# Approximate values from a learned model for materials that may not exist (not calculations)

- amorphous In50Sn28K22 oxide: ML-r2SCAN+rVV10 (remark: a learned potential made the glass) density ρ 5.97 g/cm3
- largely disordered IrSc on amorphous Al2O3 with 7 O/nm² between them: ML-r2SCAN meta-GGA (remark: a learned potential made the glass) unrelaxed work of separation 3.45 J m⁻²